# Properties predicted by machine learning for known or invented materials

ML-r2SCAN run on Y4CuSn3 (Pmm2, No. 25) finished: ε_2 at 3 eV excluding the intraband (Drude) term = 10
ML-r2SCAN+U run on (031) AuCoPO4 surface (P-1, No. 2), from the bulk band edges finished: electron affinity (EA) = 4.5 eV